{"compound": "1L Bi₂Te₃ supported on Ag(111)", "method": "ML-r2SCAN+rVV10", "work per unit area to rigidly separate the interface [J/m²]": 0.80}
{"compound": "monolayer GaSe on VTe2", "method": "ML-r2SCAN+rVV10", "work per unit area to rigidly separate the interface [J/m²]": 0.25}